Estimated by a model fitted to DFT

estimated r2SCAN+rVV10 gives a film of ZrRh3(100) on Ru5Si3(010) a work of separation (WoS) of 4.5 J/m².
estimated r2SCAN+rVV10 predicts that I4/m Ta4N5(001) on Fm-3m HoTe(100) has a work of separation (WoS) of 1.7 J/m².